At the ML-DFT-HSE06 level, the (102) surface of Ca2OSe (space group I-42d) (from the bulk band edges) shows a VBM depth below vacuum of 4.9 eV.
At the ML-HSE06, on the structure from r2SCAN level, K₄Si₅O₁₂ (space group No. 164) shows an ion-clamped dielectric constant from the HSE06 hybrid functional of 2.4.
According to ML-r2SCAN+rVV10, Pb2ZnS3 (space group P21) has a predicted VBM–CBM gap of 1.8 eV.
According to ML-DFT-r2SCAN, Ca₈Mn₁₅SiBP₁₅ (space group No. 1) (temperature: 300) has a mean κ_lat at 300 K with no phonon–isotope scattering (r2SCAN phonon BTE) of 3 W m-1 K-1.
According to an ML model of the study of a defect (r2SCAN, against HSE06's band edges), interstitial H in BaSn3O4 (space group P-62c) (remark: further charges may be stable) has a ΔH_f of the defect at E_F = E_VBM + E_g/2 in its most favorable growth limit of 1.3 eV.
At the ML-DFT-r2SCAN level, the (112̄3) facet of Sc₃Mn₈Zn₃C₂ (scandium manganese zinc carbide) (space group No. 160) shows a γ_surf of 1.7 J/m2.
According to ML-r2SCAN+rVV10, the (101) facet of AgMgGaSe₃ (silver magnesium gallium selenide) (space group No. 20) has a VBM depth below vacuum of 5.9 eV.
At the ML-r2SCAN+rVV10 level, Y₂HfAg₂S₅O (space group No. 9) shows a mean κ_lat at 300 K with no phonon–isotope scattering (r2SCAN phonon BTE) of 0.9 W m-1 K-1.
According to ML-DFT-r2SCAN, Sc₃Ni₇P₄ (scandium nickel phosphide) (space group No. 12) has a ħω_p of 2.4 eV.
According to ML-DFT-r2SCAN, the (001) facet of Sc-Rh-In compound Sc₄RhIn (space group No. 139) has a γ_surf of 1.1 J/m2.
According to ML-DFT-HSE06, LiPCS (space group No. 9) has a predicted VBM–CBM gap of 2.9 eV.
According to ML-r2SCAN+U, LaFe₃O₆ (lanthanum iron oxide) (space group No. 33) has a predicted VBM–CBM gap of 2.4 eV.
According to ML-r2SCAN with HSE06's shift, amorphous Si48Ca33Y19 oxynitride with 28% N (remark: a learned potential made the glass; this method failed a lab check) has a predicted E_g (Tauc) of 4.8 eV.
According to ML-r2SCAN with hybrid band edges, amorphous Al0.6Si0.4O0.38N0.88 on 3C-SiC (remark: a learned potential made the glass; this method failed a lab check) has a conduction band offset (Al₀.₆Si₀.₄O₀.₃₈N₀.₈₈ relative to 3C-SiC) of 2.3 eV.
According to ML-DFT-r2SCAN, largely disordered AgAl in contact with a-Al₂O₃ (remark: a learned potential made the glass; this method failed a lab check) has a gate electrode EWF of 3.7 eV.
At the ML-HSE06 with spin–orbit coupling level, the In₀.₁₂₅Ga₀.₈₇₅As/In₀.₃₁₂₅Al₀.₁₂₅Ga₀.₅₆₂₅As₀.₉₃₇₅P₀.₀₆₂₅ heterojunction, pseudomorphic on InP(110) (remark: this method failed a lab check) shows a ΔE_c (In₀.₃₁₂₅Al₀.₁₂₅Ga₀.₅₆₂₅As₀.₉₃₇₅P₀.₀₆₂₅ relative to In₀.₁₂₅Ga₀.₈₇₅As) of 0.2 eV.